CaCu8ReNi (Cmce), (021) surface | ML-r²SCAN | work function: 3.86 eV
KNbO3/LaAlO3 on Y0.5Bi0.5Sc0.75Lu0.25O3(001) | an ML model of a dielectric-dependent hybrid with spin–orbit coupling (remark: this method failed a lab check) | electron barrier from the first layer into the second: 2.36 eV
a-Ge<sub>23.3</sub>Sc<sub>12</sub>O<sub>64.7</sub> | ML-r²SCAN+rVV10 (remark: a learned potential made the glass) | density: 4.14 g/cm³
Pb(OH)Cl (Pnma) | ML-r²SCAN | electronic permittivity: 4.27
InCuGeSe<sub>4</sub> (I-4), substitutional Sb impurity at the Ge site (Sb<sub>Ge</sub>) | ML-r²SCAN+rVV10 with HSE06 band edges (remark: further charges may be stable) | transition level above valence band (+1/0): 0.87 eV
Ti<sub>3</sub>C<sub>2</sub>N (Immm), (010) face | an ML model of the study of adsorption in HSE06 (starting from r²SCAN's structures) | adsorption energy of Cl by HSE06: -0.91 eV
Hf<sub>2</sub>Pd on α-Ga<sub>2</sub>O<sub>3</sub>(0001) | ML-r²SCAN | interface energy: -4.14 J/m²
a-Nb<sub>23.5</sub>Si<sub>5.9</sub>O<sub>70.6</sub> | ML-r²SCAN (remark: a learned potential made the glass) | static dielectric constant: 17.2
YGa6 on Ga2AsP(001) | ML-r²SCAN with HSE06 band edges (remark: this method failed a lab check) | electron barrier: 0.83 eV
copper germanide (Cu<sub>5</sub>Ge<sub>3</sub>) (P6<sub>3</sub>/mcm) | ML-PBEsol | bulk modulus: 125 GPa
scandium tantalate (ScTaO<sub>4</sub>) (P2<sub>1</sub>/c) | ML-r²SCAN | static dielectric constant: 58.7
a-La<sub>25.5</sub>Si<sub>5.3</sub>Zr<sub>4.2</sub>Sc<sub>3</sub>O<sub>61.9</sub> | ML-r²SCAN+rVV10 (remark: a learned potential made the glass) | formation energy: -3.65 eV/atom